Estimates for ideal, clean interfaces

Calculations on CeO$_2$(110)/Y$_6$WO$_{12}$(01$\bar{1}$2) with ML-estimated r2SCAN+rVV10 yield a work of separation per unit area of 1.9 J/m^2. With ML-estimated r2SCAN+rVV10, we obtain for C2/m Ga2O3(100) on R-3m SrCN2(01-12) a work of separation per unit area of 1 J/m^2.